Estimates for ideal, clean interfaces

Q: What does ML-r²SCAN+rVV10 give for K2PtCl4 (111) covered by Hf2Si (101) (remark: this method failed a lab check: work of separation)?
A: The work of separation is 2.11 J/m².